# Learned estimates of DFT results for possibly hypothetical materials

Within ML-r2SCAN with HSE06's shift, amorphous germanium-silicon-antimony (43 at.% Ge, 40 at.% Si and 17 at.% Sb) (remark: a learned potential made the glass; this method failed a lab check) is found to have an estimated optical band gap (Tauc) of 0.63 eV. Within ML-r2SCAN with HSE06's shift, amorphous Si43Ta35Hf22 oxynitride with 50% N (remark: a learned potential made the glass; this method failed a lab check) is found to have an estimated optical band gap (Tauc) of 3.46 eV.